# Output of a DFT surrogate (not simulated directly)

Calculations on vanadium replacing copper in CdCu$_{2}$SiTe$_{2}$S$_{2}$ (Fmm2) (defect formation energy minimized over growth conditions) with ML-r²SCAN with HSE06 band edges (remark: further charges may be stable) yield a defect formation energy at mid-gap of 2.03 eV. Calculations on the point defect $\mathrm{P_{Si}}$ in carborundum (SiC) (P6$_{3}$mc) with an ML model of the study of a defect (r²SCAN, against HSE06's band edges) (remark: further charges may be stable) yield an E$_{form}$ (mid-gap Fermi level, growth conditions favoring the defect) of 0.05 eV. Calculations on the point defect $\mathrm{Y_{Lu}}$ in LuGG (Lu$_{3}$Ga$_{5}$O$_{12}$) (Ia$\bar{3}$d) (defect formation energy minimized over growth conditions) with ML-r²SCAN with HSE06 band edges (remark: further charges may be stable) yield a defect formation energy at mid-gap of -0.03 eV. Calculations on the point defect $\mathrm{N_{Se}}$ in Tl$_{2}$GaSe$_{3}$ (C2/m) with an ML model of the study of a defect (r²SCAN+rVV10, against HSE06's band edges) (remark: further charges may be stable) yield an E$_{form}$ (mid-gap Fermi level, growth conditions favoring the defect) of 2.67 eV. With ML-r²SCAN+rVV10 with HSE06 band edges, we obtain for Cl on O's site in Mg2Cd3TeO4 (I-4m2) (in the growth that favours it most) (remark: further charges may be stable) a defect formation energy at mid-gap of 0.63 eV. Calculations on the point defect $\mathrm{Va_{Al}}$ in Te$_{3}$AlAs$_{3}$ (Cmce) (defect formation energy minimized over growth conditions) with ML-r²SCAN+rVV10 with HSE06 band edges (remark: further charges may be stable) yield a defect formation energy at mid-gap of 1.10 eV. Calculations on Fe on Mg's site in BaMg2As2 (P-3m1) (in the growth that favours it most) with ML-r²SCAN with HSE06 band edges (remark: further charges may be stable) yield a defect formation energy at mid-gap of 1.02 eV. With ML-r²SCAN+rVV10 with HSE06 band edges, we obtain for Bi vacancy in BiRhSe3 (R3m) (in the growth that favours it most) (remark: further charges may be stable) a defect formation energy at mid-gap of 0.56 eV.